| formula | space group | functional | vm [km s⁻¹] |
|---|---|---|---|
| Au4 In2 K1 | I4/mcm | ML-r2SCAN | 1.55 |
| Ge1 Ta5 W2 | Amm2 | ML-r2SCAN | 2.69 |
| B3 C4 La4 | P-1 | ML-r2SCAN | 2.83 |
| ZrTa3 | Cmmm | ML-r2SCAN | 2.03 |